1. BiMgSbSr2 (Cmc21, No. 36), Sr-site La (La_Sr): ML-r2SCAN+rVV10 with HSE06 band edges (remark: further charges may be stable) transition level above valence band (+1/0) 1.18 eV
2. MgSnO3 (magnesium metastannate) (R-3, No. 148), Mg-site Mo (Mo_Mg): ML-HSE (remark: further charges may be stable) transition level above valence band (+1/0) 4.10 eV